- ML WSSe (Se side down)/Ti2CCl2 interface: ML-r2SCAN+rVV10 with HSE06 band edges (remark: this method failed a lab check) n-type Schottky barrier 1.5 eV
- Hf (P63/mmc), isolated Te solute atom: ML-r²SCAN impurity solution energy relative to its pure element -0.3 eV
- Al2O3 with a PtV overlayer: ML-r²SCAN (remark: a learned potential made the glass) work per unit area to separate the interface without relaxation 2.1 J m⁻²
- diamond-type C(111)–In(101) interface: ML-r2SCAN+rVV10 with HSE06 band edges n-type Schottky barrier 3.8 eV
- Ag2MgSiSe3S (Cm), S vacancy: ML-HSE06 (remark: further charges may be stable) (0/-) thermodynamic transition level above the valence band edge 1.6 eV
- Al8GaNb3 (Immm): ML-r²SCAN Drude plasma frequency 2.7 eV
- (100) Cd2MgTe3 surface (Cmc21): ML-r2SCAN+rVV10 ionization energy 5.9 eV
- YNb3Se6 (P63/mcm): ML-r2SCAN+rVV10, quasi-harmonic to first order direction-averaged linear expansion coefficient αL(300 K) computed with the r2SCAN functional 8 ppm/K
- CdHgTe2 (R3m): ML-r2SCAN, without spin-orbit coupling, over all directions conduction-band effective mass 0.05 mₑ
- Hf2Zr4F4Se3 (P21/m): ML-PBEsol K0 84 GPa
- BiCo2AuTe2O12 (P-1), (001) surface: an ML model of the study of adsorption in HSE06 (starting from r2SCAN's structures) HSE06 adsorption energy of NH3 -1.3 eV
- C2/m Nb2Se(001) on Fm-3m HfN(100): ML-r2SCAN+rVV10 (remark: this method failed a lab check) work of separation per unit area 1.5 J m⁻²
- ZrO2 with a CdHf overlayer: ML-r²SCAN (remark: a learned potential made the glass) work per unit area to separate the interface without relaxation 2.2 J m⁻²
- CoCs2F4 (I4/mmm): ML-HSE06 estimated E_gap 5.1 eV
- Zn2BaAs2 (Pnma), neutral missing As atom, As-rich conditions: ML-r²SCAN formation enthalpy 2.8 eV
- B0.8Ba0.2O1.02N0.25 deposited on GaN: ML-r2SCAN with hybrid band edges (remark: a learned potential made the glass; this method failed a lab check) conduction band offset (B0.8Ba0.2O1.02N0.25 minus GaN) 3.2 eV
- F-43m CuBr(110) on Fm-3m Tl2PtCl6(110): ML-r2SCAN+rVV10 (remark: this method failed a lab check) work of separation per unit area 0.3 J m⁻²
- Be2GeCN4 (I-4): ML-HSE06 estimated E_gap 4.9 eV
- melt-quenched amorphous TiON (33.9 at.% Ti, 62.8 at.% O and 3.3 at.% N): ML-r2SCAN+rVV10 (remark: a learned potential made the glass) Young modulus 130 GPa
- Ti4Zn3MgO12 (R3): ML-r²SCAN (remark: without LO-TO splitting) highest optical phonon frequency at Γ 752 cm⁻¹
- Fdd2 Y3Ge5(011) on I-42d HgSnAs2(100): ML-r2SCAN+rVV10 with HSE06 band edges (remark: this method failed a lab check) n-type Schottky barrier -0.5 eV
- Ga2Cu2PtLa (R-3m): ML-r²SCAN Drude plasma frequency 5.0 eV
- interface of InxAl1−xN (x = 0.25) with ZnO grown on GaN(10−10): ML-HSE06 with spin–orbit coupling (remark: this method failed a lab check) conduction band offset ΔEc (positive if lower in In0.25Al0.75N) -0.4 eV
- Ag2SnGeS4 (I222): ML-r²SCAN εs 23
- (102) Pt6PdMg surface (P4/mmm): ML-r²SCAN meta-GGA (r2SCAN) adsorption energy for *H -0.7 eV
- (0001) KSe3O6F surface (R-3), from the bulk band edges: ML-r²SCAN ionization energy 5.7 eV
- La0.5Bi0.5InO3/PbTiO3 on LaSc0.75In0.25O3(001): an ML model of a dielectric-dependent hybrid with spin–orbit coupling (remark: this method failed a lab check) conduction band offset ΔEc (positive if lower in La0.5Bi0.5InO3) -1.2 eV
- Al(111) (Fm-3m)/SrTl(110) (Pm-3m): ML-r2SCAN+rVV10 (remark: this method failed a lab check) work of separation per unit area 1.4 J m⁻²
- Y6As5 (Immm): ML-r²SCAN K0 75 GPa
- Sn(110) (I41/amd)/Na2Te(111) (Fm-3m): ML-r2SCAN+rVV10 (remark: this method failed a lab check) work of separation per unit area 0.4 J m⁻²
- Bi(0001) (R-3m)/SrCN2(01-12) (R-3m) Schottky contact: ML-r2SCAN+rVV10 with HSE06 band edges (remark: this method failed a lab check) n-type Schottky barrier 2.9 eV
- Pu3CdK4O12 (Im-3m): ML-r2SCAN+U formation energy from the elements -2.4 eV/atom